MnFe2Pd3(1 0 1) in Imma, no. 74; ML-RPBE; adsorption energy of C by RPBE: 2.60 eV
Li3Ge5(1 1 0) in Cmmm, no. 65; ML-r2SCAN; adsorption energy of S by r2SCAN: -1.34 eV